Surrogate-model predictions

formula, space group, system, method, result
diamond-cubic germanium, Fd-3m, substitutional zinc atom paired with chromium at an interstitial site, ML-HSE06, binding energy (positive if they attract) (Zn_Ge(-2) + Cr_i(+1) → Zn_Ge–Cr_i(-1)) 0.87 eV
4H-silicon carbide, P6_3mc, silicon-site beryllium paired with silicon-site tellurium, ML-HSE06, binding energy (positive if they attract) (Fermi level at the conduction band's bottom) 0.57 eV
monoclinic hafnium oxide, -, hafnium-site molybdenum paired with oxygen-site sulfur, ML-estimated HSE06, binding energy (positive if they attract) (Mo_Hf(-1) + S_O(0) → Mo_Hf–S_O(-1)) 0.85 eV
bixbyite indium oxide, -, indium-site copper paired with oxygen-site nitrogen, ML-estimated HSE06, binding energy (positive if they attract) (Cu_In(-1) + N_O(+1) → Cu_In–N_O(0)) 2.47 eV
silicon-I, -, substitutional iodine atom paired with a substitutional palladium atom, ML-HSE06, binding energy (positive if they attract) (between neutral defects) 1.73 eV
alpha-quartz silica, P3_221, oxygen-site arsenic paired with silicon-site hafnium, ML-estimated HSE06, binding energy (positive if they attract) (between neutral defects) 0.4 eV
wurtzite GaN, P63mc, C on Ga's site next to Hf on Ga's site, ML-predicted HSE06, binding energy (positive if they attract) (between neutral defects) 0.73 eV
beta-gallium oxide, -, gallium-site phosphorus paired with gallium-site zinc, ML-estimated HSE06, binding energy (positive if they attract) (P_Ga(+2) + Zn_Ga(0) → P_Ga–Zn_Ga(+2)) 0.44 eV
cubic yttrium oxide, Ia-3, yttrium-site hafnium paired with iron at an interstitial site, ML-HSE06, binding energy (positive if they attract) (Hf_Y(+1) + Fe_i(+1) → Hf_Y–Fe_i(+2)) -0.16 eV
θ-Al2O3, C2/m, Se on O's site next to interstitial Cr, ML-predicted HSE06, binding energy (positive if they attract) (Se_O(+1) + Cr_i(+3) → Se_O–Cr_i(+4)) -0.75 eV
zinc-blende ZnSe, -, zinc-site hafnium paired with chromium at an interstitial site, ML-HSE06, binding energy (positive if they attract) (Hf_Zn(0) + Cr_i(0) → Hf_Zn–Cr_i(0)) 0.65 eV
wurtzite AlN, P63mc, Fe on Al's site next to Ge on Al's site, ML-predicted HSE06, binding energy (positive if they attract) (between neutral defects) 2.46 eV
2H-WSe2, P63/mmc, C on Se's site next to Mo on W's site, ML-estimated HSE06, binding energy (positive if they attract) (C_Se(-2) + Mo_W(0) → C_Se–Mo_W(-2)) -0.16 eV
rutile GeO2, P42/mnm, C on O's site next to Ga on Ge's site, surrogate HSE06, binding energy (positive if they attract) (Fermi level at the valence band's top) 2.67 eV
ordered Hf0.5Zr0.5O2, Pc, "hafnium-site lanthanum paired with zirconium-site zinc, modeled as an ordered alloy", ML-predicted HSE06, binding energy (positive if they attract) (La_Hf(0) + Zn_Zr(+1) → La_Hf–Zn_Zr(+1)) 1.18 eV
A-lanthanum oxide, -, lanthanum-site magnesium paired with oxygen-site nitrogen, estimated HSE06, binding energy (positive if they attract) (Mg_La(-1) + N_O(+2) → Mg_La–N_O(+1)) 1.02 eV
ceria (CeO2), -, cerium-site silver paired with cerium-site sodium, ML-HSE06, binding energy (positive if they attract) (Ag_Ce(-1) + Na_Ce(-3) → Ag_Ce–Na_Ce(-4)) 0.42 eV
tetragonal strontium titanate, I4/mcm, oxygen-site iodine paired with strontium-site molybdenum, ML-predicted HSE06, binding energy (positive if they attract) (I_O(+3) + Mo_Sr(+4) → I_O–Mo_Sr(+7)) -0.17 eV
3C-gallium phosphide, -, gallium-site boron paired with gallium-site indium, ML-predicted HSE06, binding energy (positive if they attract) (between neutral defects) 0.1 eV
monoclinic ZrO2, P21/c, interstitial Cl next to interstitial Mn, ML-estimated HSE06, binding energy (positive if they attract) (between neutral defects) 0.61 eV
zinc-blende InP, F-43m, Al on In's site next to P on In's site, ML-estimated HSE06, binding energy (positive if they attract) (Al_In(0) + P_In(+2) → Al_In–P_In(+2)) -0.03 eV
2H-WS2, P63/mmc, Mo on W's site next to Sn on W's site, estimated HSE06, binding energy (positive if they attract) (Fermi level at the valence band's top) -0.2 eV
2H-molybdenum disulfide, P6_3/mmc, missing molybdenum atom paired with iron at an interstitial site, surrogate HSE06, binding energy (positive if they attract) (between neutral defects) 3.51 eV
cubic Sc2O3, Ia-3, Y on Sc's site next to interstitial F, ML-HSE06, binding energy (positive if they attract) (between neutral defects) 0.31 eV